c-BN(001)–Au3Cu interface by ML-r2SCAN with HSE06 band edges (remark: this method failed a lab check) → barrier height ΦBn 3.4 eV
SrAl2SiO6 (No. 148) by ML-DFT (r2SCAN) → bulk modulus B 148 GPa